Surrogate-model predictions

[estimated r²SCAN+rVV10] cubic V3Sb(110)/orthorhombic lanthanum indate (100) (remark: this method failed a lab check: work of separation): ideal work of separation = 3.31 J/m2
[estimated r²SCAN+rVV10] orthorhombic cadmium diphosphide (100)/monoclinic ScAl3N4(010) [wurtzite (11-20)]: ideal work of separation = 1.03 J/m2
[estimated r²SCAN+rVV10] Cmcm Pd3Te2(010) on Fm-3m Ir(110): ideal work of separation = 3.6 J/m2
[estimated r²SCAN+rVV10] A15 trichromium silicide (111)/hexagonal YGa2(0001): ideal work of separation = 3.36 J/m2
[estimated r²SCAN+rVV10] P-3m1 Zr5Te6(10-10) on P63/mmc NiAs(10-11): ideal work of separation = 1.57 J/m2
[estimated r²SCAN+rVV10] hexagonal molybdenum phosphide (10-10)/B2 TmTl(111): ideal work of separation = 2.56 J/m2
[estimated r²SCAN+rVV10] hexagonal scandium diboride (10-11)/cubic calcium(111): ideal work of separation = 1.91 J/m2
[estimated r²SCAN+rVV10] Fm-3m SrF2(110) on P-4m2 AlInP2(112) [zincblende (110)]: ideal work of separation = 1.01 J/m2
[estimated r²SCAN+rVV10] I41/amd WB(001) on P63/mmc SrAgP(10-12) (remark: this method failed a lab check: work of separation): ideal work of separation = 1.95 J/m2
[estimated r²SCAN+rVV10] cuprite cuprous oxide (110)/tetragonal mercuric iodide (001): ideal work of separation = 0.77 J/m2
[estimated r²SCAN+rVV10] α-GaF3(10-14)/scheelite hafnium germanate (001): ideal work of separation = 1.39 J/m2
[estimated r²SCAN+rVV10] hexagonal Ru7B3(0001)/trigonal Ni2In3(0001): ideal work of separation = 3.35 J/m2
[estimated r²SCAN+rVV10] cubic titanium nitride (100)/orthorhombic germanium selenide (100) (remark: this method failed a lab check: work of separation): ideal work of separation = 0.83 J/m2
[estimated r²SCAN+rVV10] cubic boron arsenide (110)/L-Mg2NF(001): ideal work of separation = 0.56 J/m2
[estimated r²SCAN+rVV10] trigonal zirconium ditelluride (0001)/FeB-type zirconium monogermanide (001): ideal work of separation = 1.03 J/m2
[estimated r²SCAN+rVV10] Cu3Au-type VIr3(110)/3C-Ag(100): ideal work of separation = 3.18 J/m2
[estimated r²SCAN+rVV10] Os(0001) on Ta2O5(100) (B-type pentoxide structure) (remark: this method failed a lab check: a work of adhesion's change between two substrates): ideal work of separation = 1.3 J/m2
[estimated r²SCAN+rVV10] Fm-3m PbSe(110) on C2/m Ga2O3(100): ideal work of separation = 0.45 J/m2
[estimated r²SCAN+rVV10] trigonal tellurium(10-10)/chalcopyrite silver aluminum telluride (101): ideal work of separation = 0.33 J/m2
[estimated r²SCAN+rVV10] indium(101)/TiAl-terminated Ti3AlN(001) (antiperovskite type) stack (remark: this method has passed no lab check, and failed one on pairs that react): ideal work of separation = 1.98 J/m2
[estimated r²SCAN+rVV10] Cc Cu2GeS3(010) on Ia-3 Y2O3(110): ideal work of separation = 1.48 J/m2
[estimated r²SCAN+rVV10] hexagonal hafnium(10-10)/ζ-Fe2N-type ditungsten carbide (010): ideal work of separation = 5.64 J/m2
[estimated r²SCAN+rVV10] trigonal tin disulfide (0001)/monoclinic beryllium diphosphide (11-1): ideal work of separation = 0.27 J/m2
[estimated r²SCAN+rVV10] orthorhombic FeAl6(100)/hexagonal titanium diboride (10-12): ideal work of separation = 3.39 J/m2
[estimated r²SCAN+rVV10] cubic TmAu(111)/D0a Cu3Al(100): ideal work of separation = 2.6 J/m2
[estimated r²SCAN+rVV10] tetragonal ditungsten boride (001)/anti-ThCr2Si2-type Gd2BiO2(001): ideal work of separation = 3.78 J/m2
[estimated r²SCAN+rVV10] cubic strontium titanate (100)/orthorhombic calcium zirconate (100): ideal work of separation = 1.53 J/m2
[estimated r²SCAN+rVV10] hexagonal molybdenum phosphide (10-10)/monoclinic Ni3Sn4(100): ideal work of separation = 2.58 J/m2
[estimated r²SCAN+rVV10] Pm-3n Nb3Au(100) on Pm-3m TbMg(110): ideal work of separation = 2.77 J/m2
[estimated r²SCAN+rVV10] body-centered cubic lithium(100)/cubic cesium hexachloroplatinate (110) (remark: this method failed a lab check: work of separation): ideal work of separation = 1.36 J/m2
[estimated r²SCAN+rVV10] defect chalcopyrite zinc indium selenide (100)/cubic zinc aluminate (100): ideal work of separation = 1.32 J/m2
[estimated r²SCAN+rVV10] cubic YIr2(100)/hexagonal samarium(0001): ideal work of separation = 3.56 J/m2